Approximate values from a learned model for real and hypothetical materials:

[ML-r²SCAN with HSE06's shift] amorphous Ge18In15S67 (remark: a learned potential made the glass; this method failed a lab check): predicted Tauc gap energy E_T = 2.31 eV
[ML-r²SCAN+rVV10] Ru (10-11) contact to 1L InSe: W_ad (unrelaxed) = 3.56 J/m²
[ML-DFT-r2SCAN] Rh (space group P63/mmc), single germanium impurity atom: solution energy relative to the elemental solute = -0.81 eV
[ML-r²SCAN with HSE06's shift] amorphous hafnium-indium-antimony-phosphorus (53 at.% Hf, 11 at.% In, 6 at.% Sb and 30 at.% P) (remark: a learned potential made the glass; this method failed a lab check): predicted Tauc gap energy E_T = 2.55 eV
[ML-r²SCAN with HSE06 band edges] Mg2Ti3O8 (space group P63mc), Zn_Ti, in the growth that favours it most (remark: further charges may be stable): formation energy with the Fermi level at midgap = 1.56 eV
[ML-r²SCAN, quasi-harmonic to first order] CaSiO3 (space group Ibam): r²SCAN orientation-averaged coefficient of linear thermal expansion at 300 K = 8.8 ppm/K
[ML-DFT-r2SCAN] La2Ag3Au (space group Pmm2): bulk modulus B = 67 GPa
[ML-DFT-r2SCAN] BaFe2GeTe5 (space group I4/mmm): predicted band gap E_g = 0.00 eV
[ML-DFT-HSE06] Nb2V4O9 (space group Pbcn), vanadium antisite on the Nb site (remark: further charges may be stable): (0/+1) donor level above the valence band = 0.09 eV
[ML-DFT-r2SCAN] CsSrPO4 (space group P21/m): rigidity modulus = 14.4 GPa
[ML-r²SCAN with HSE06 band edges] AlN (10-10)–TiGe2 interface (remark: this method failed a lab check): n-type SBH = 2.27 eV
[ML-r²SCAN+rVV10, averaged at 300 K] Mg2MnSe3 (space group Cc): mean hole effective mass m_h* = 2.41 mₑ